Estimates for ideal, clean interfaces

- Ta5Si3 (110) [I4/mcm]/TmTl (100) [Pm-3m]: estimated r2SCAN+rVV10 work of separation 3.21 J/m²
- Im-3m Mo(111) on Cmcm TiSi2(021): estimated r2SCAN+rVV10 work of separation 4.42 J/m²